Estimates for ideal, clean interfaces

magnesium orthogermanate (110) covered by calcium zirconate (100)
functional: ML-r2SCAN+rVV10
work of separation: 3.1 J/m²

Nb2Se (001) covered by gold (110)
functional: ML-r2SCAN+rVV10
work of separation: 1.43 J/m²

P6/mmm YbSi2(10-11) on R-3c LaCuO3(11-20)
functional: ML-r2SCAN+rVV10
work of separation: 4.36 J/m²

Fm-3m Ag(111) on Pm-3m HoTl(111)
functional: ML-r2SCAN+rVV10
work of separation: 1.81 J/m²

titanium diselenide (0001) covered by cobalt aluminide (100)
functional: ML-r2SCAN+rVV10
work of separation: 2.52 J/m²

indium arsenide (111)A covered by molybdenum monocarbide (10-10)
functional: ML-r2SCAN+rVV10
remark: this method failed a lab check: work of separation
work of separation: 1.62 J/m²

sodium yttrium sulfide (10-14) covered by cubic lanthanum aluminate (110)
functional: ML-r2SCAN+rVV10
work of separation: 1.15 J/m²

aluminum (111) covered by holmium (10-10)
functional: ML-r2SCAN+rVV10
work of separation: 2.52 J/m²

AgScO2 (0001) covered by Hf3Si2 (110)
functional: ML-r2SCAN+rVV10
remark: this method failed a lab check: work of separation
work of separation: 3.51 J/m²

magnesium pyrovanadate (010) covered by Pt2B (0001)
functional: ML-r2SCAN+rVV10
remark: this method failed a lab check: work of separation
work of separation: 0.91 J/m²

barium oxide (100) covered by gallium (001)
functional: ML-r2SCAN+rVV10
remark: this method failed a lab check: work of separation
work of separation: 0.82 J/m²

C2/m TaTe2(20-1) on C2/m Pt3Si(110)
functional: ML-r2SCAN+rVV10
work of separation: 1.14 J/m²

copper (001)/TiAl-terminated Ti3AlN (111) interface
functional: ML-r2SCAN+rVV10
remark: this method has passed no lab check, and failed one on pairs that react
work of separation: 3.95 J/m²

P63/mmc Hf(10-10) on I4/m Nb5Se4(100)
functional: ML-r2SCAN+rVV10
work of separation: 1.84 J/m²

zinc chromite (100) covered by barium magnesium tungstate (100)
functional: ML-r2SCAN+rVV10
work of separation: 2.07 J/m²

cesium hexachloroplumbate(IV) (100) covered by titanium trialuminide (001)
functional: ML-r2SCAN+rVV10
remark: this method failed a lab check: work of separation
work of separation: 0.48 J/m²